A fitted model's guesses for possibly hypothetical materials (not calculations).

According to ML-r2SCAN with HSE06 band edges, CaPb3 on diamond(110) (remark: this method failed a lab check) has an electron barrier height of 4.00 eV.
At the ML-r2SCAN with HSE06 band edges level, the PtTe2/Ge (001) interface (remark: this method failed a lab check) shows an electron barrier height of 0.57 eV.
According to ML-r2SCAN with HSE06 band edges, the TiB/Si (001) interface (remark: this method failed a lab check) has an electron barrier height of 0.35 eV.
At the ML-r2SCAN with HSE06 band edges level, the ReB2/SiGe (001) interface (remark: this method failed a lab check) shows an electron barrier height of 0.66 eV.
According to ML-r2SCAN with HSE06 band edges, the Pt3Sn/6H-SiC (0001) interface (remark: this method failed a lab check) has an electron barrier height of 1.56 eV.
According to ML-r2SCAN with HSE06 band edges, the TiSb/Ge (001) interface (remark: this method failed a lab check) has an electron barrier height of 0.47 eV.
According to ML-r2SCAN with HSE06 band edges, Hf2Ga3 on Ge(110) (remark: this method failed a lab check) has an electron barrier height of 0.49 eV.
According to ML-r2SCAN with HSE06 band edges, the ScIr/GaSb (110) interface (remark: this method failed a lab check) has an electron barrier height of 0.23 eV.
According to ML-r2SCAN with HSE06 band edges, the Er3Si5/Ga2AsSb (001) interface (remark: this method failed a lab check; 4f levels left out) has an electron barrier height of -0.13 eV.
According to ML-r2SCAN with HSE06 band edges, the MgAg/AlAs (001) interface (remark: this method failed a lab check) has an electron barrier height of 0.81 eV.
According to ML-r2SCAN with HSE06 band edges, TaPd2 on AlGaN2(000-1) (remark: this method failed a lab check) has an electron barrier height of 2.13 eV.
According to ML-r2SCAN with HSE06 band edges, the YPt2/3C-SiC (001) interface (remark: this method failed a lab check) has an electron barrier height of 0.66 eV.
According to ML-r2SCAN with HSE06 band edges, the TaIr/diamond (001) interface (remark: this method failed a lab check) has an electron barrier height of 4.22 eV.
According to ML-r2SCAN with HSE06 band edges, the TiAl3/AlAs (001) interface (remark: this method failed a lab check) has an electron barrier height of 0.69 eV.
According to ML-r2SCAN with HSE06 band edges, the LaIr2/AlGaN2 (000-1) interface (remark: this method failed a lab check) has an electron barrier height of 2.43 eV.
At the ML-r2SCAN with HSE06 band edges level, the LaOs2/AlN (10-10) interface (remark: this method failed a lab check) shows an electron barrier height of 2.87 eV.
At the ML-r2SCAN with HSE06 band edges level, ZrTe3 on diamond(110) (remark: this method failed a lab check) shows an electron barrier height of 3.77 eV.
According to ML-r2SCAN with HSE06 band edges, the Pt2Sn3/Si (111) interface, with P segregated at the interface (remark: this method failed a lab check) has an electron barrier height of 0.51 eV.
At the ML-r2SCAN with HSE06 band edges level, the ScRe2/GaN (000-1) interface (remark: this method failed a lab check) shows an electron barrier height of 0.09 eV.
At the ML-r2SCAN with HSE06 band edges level, the Ru2P/InGaP2 (001) interface (remark: this method failed a lab check) shows an electron barrier height of 0.77 eV.
According to ML-r2SCAN with HSE06 band edges, TaRh3 on 4H-SiC(000-1) (remark: this method failed a lab check) has an electron barrier height of 1.15 eV.
At the ML-r2SCAN with HSE06 band edges level, the LaTe/Si (001) interface (remark: this method failed a lab check) shows an electron barrier height of 0.39 eV.
According to ML-r2SCAN with HSE06 band edges, Ti2N on Si(111), with segregated Pt (remark: this method failed a lab check) has an electron barrier height of 0.47 eV.
According to ML-r2SCAN with HSE06 band edges, the YPt2/6H-SiC (0001) interface (remark: this method failed a lab check) has an electron barrier height of 1.42 eV.
According to ML-r2SCAN with HSE06 band edges, V3Ir on Si(001), with segregated Zr (remark: this method failed a lab check) has an electron barrier height of 0.47 eV.
According to ML-r2SCAN with HSE06 band edges, the Pd2B/α-Ga2O3 (0001) interface (remark: this method failed a lab check) has an electron barrier height of 1.06 eV.
According to ML-r2SCAN with HSE06 band edges, the Nb4N5/6H-SiC (000-1) interface (remark: this method failed a lab check) has an electron barrier height of 1.44 eV.
According to ML-r2SCAN with HSE06 band edges, the TiIr/Ge (111) interface (remark: this method failed a lab check) has an electron barrier height of 0.47 eV.
According to ML-r2SCAN with HSE06 band edges, the WB2/c-BN (110) interface (remark: this method failed a lab check) has an electron barrier height of 2.92 eV.
At the ML-r2SCAN with HSE06 band edges level, the TiCu2Al/F-terminated diamond (001) interface (remark: this method failed a lab check) shows an electron barrier height of 0.83 eV.
At the ML-r2SCAN with HSE06 band edges level, the ScRh/Si (111) interface, with Zn segregated at the interface (remark: this method failed a lab check) shows an electron barrier height of 0.41 eV.
At the ML-r2SCAN with HSE06 band edges level, the YCu2/H-terminated diamond (001) interface (remark: this method failed a lab check) shows an electron barrier height of 3.42 eV.